Calculated results with some random noise added

Q: What does approximate DFT-HSE06 give for C on O's site next to interstitial F in alpha-quartz SiO2 (P3221) (remark: C_O–F_i(-3) can rearrange into a lower defect; C_O–F_i(-3) may not be converged; C_O–F_i can rearrange into a lower defect; F_i can rearrange into a lower defect)?
A: The binding energy Eb (positive if bound) for C_{O} (q = -2) + F_{i} (q = -1) -> (C_{O}-F_{i}) (q = -3) is -0.21 eV.

Task: estimate the approximate DFT-r2SCAN result for hydrogen interstitial migration in ordered ferroelectric ZrHfO4 (-1 charge state).
Answer: Em along [0 0 1] 0.91 eV

Task: estimate the approximate DFT-HSE06 result for La on Hf's site next to Si on Hf's site in HfSiO4 (I41/amd).
Answer: binding energy Eb (positive if bound) for Fermi energy at mid-gap -0.14 eV

Q: What does approximate DFT-r2SCAN give for vacancy-assisted diffusion of substitutional arsenic on silicon sites in Si (neutral, unpaired electrons: 1)?
A: The Em (3D) is 0.95 eV.

Q: What does approximate DFT-HSE06 give for ruthenium interstitial migration in polar orthorhombic HfO2 (+1 charge state, unpaired electrons: 1)?
A: The Em along [0 0 1] is 2.53 eV.

Task: estimate the approximate DFT-HSE06 result for fluorine incorporated on the oxygen sublattice neighboring fluorine incorporated on the oxygen sublattice (F_{O}–F_{O}) in sinoite (Si2N2O).
Answer: binding energy Eb (positive if bound) for F_{O} (q = -1) + F_{O} (q = -1) -> (F_{O}-F_{O}) (q = -2) -0.47 eV

Task: estimate the approximate DFT-r2SCAN result for Sb migration by the interstitial mechanism in WSe2 (P63/mmc) (bulk 2H, charge 0, unpaired electrons: 1) (remark: r2SCAN's barrier changed by -0.13 eV from the smaller supercell to the larger, so it may not be converged in the cell's size).
Answer: barrier to migration along the (0 0 1) plane 0.08 eV

Task: estimate the approximate DFT-HSE06 result for cadmium incorporated on the gallium sublattice neighboring indium incorporated on the gallium sublattice (Cd_{Ga}–In_{Ga}) in GaN.
Answer: binding energy Eb (positive if bound) for Cd_{Ga} (q = 0) + In_{Ga} (q = 0) -> (Cd_{Ga}-In_{Ga}) (q = 0) 0.17 eV

Task: estimate the approximate DFT-r2SCAN result for vacancy-assisted diffusion of substitutional chlorine on tellurium sites in CdTe (+3 charge state) (remark: The guest and the vacancy have formal charges of one sign, so they may repel, and be kept together only by the definition; The lowest form's or the saddle's largest moves, in the smaller cell and then in HSE06, add up to over 0.8 Å, so HSE06's value is less sure).
Answer: Em (3D) 0.77 eV

Task: estimate the approximate DFT-HSE06 result for aluminum incorporated on the scandium sublattice neighboring magnesium incorporated on the scandium sublattice (Al_{Sc}–Mg_{Sc}) in cubic Sc2O3 (Ia-3, #206) (remark: the host may rearrange around Al_Sc–Mg_Sc(+2); the host may rearrange around Mg_Sc(+1)).
Answer: binding energy Eb (positive if bound) for Al_{Sc} (q = +1) + Mg_{Sc} (q = +1) -> (Al_{Sc}-Mg_{Sc}) (q = +2) 0.1 eV

Q: What does approximate DFT-r2SCAN give for germanium interstitial migration in AlAs (+2 charge state)?
A: The Em (3D) is 1.6 eV.

Q: What does approximate DFT-HSE06 give for Ag migration by the interstitial mechanism in CaF2 (Fm-3m) (fluorite-type, charge 0, unpaired electrons: 1)?
A: The Em (3D) is 0.98 eV.

Task: estimate the approximate DFT-HSE06 result for phosphorus incorporated on the silicon sublattice neighboring the hydrogen interstitial (P_{Si}–H_{i}) in beta-Si3N4 (remark: some electrons of P_Si–H_i(-4) may be the host's own; P_Si–H_i(-4) may not be converged).
Answer: (4-/2-) level's depth below the conduction band minimum 0.56 eV

Task: estimate the approximate DFT-r2SCAN result for sulfur interstitial migration in zinc-blende BN (neutral).
Answer: Em (3D) 4.81 eV

Task: estimate the approximate DFT-HSE06 result for an aluminum substitutional neighboring the carbon self-interstitial (Al_{C}–C_{i}) in diamond (C) (remark: the host may rearrange around Al_C–C_i(-3)).
Answer: binding energy Eb (positive if bound) for Fermi energy at the conduction band edge 2.21 eV

Q: What does approximate DFT-HSE06 give for carbon incorporated on the oxygen sublattice neighboring yttrium incorporated on the aluminum sublattice (C_{O}–Y_{Al}) in α-Al2O3 (remark: the host may rearrange around C_O–Y_Al(+2))?
A: The (2+/3+) level relative to the valence band maximum is 2.65 eV.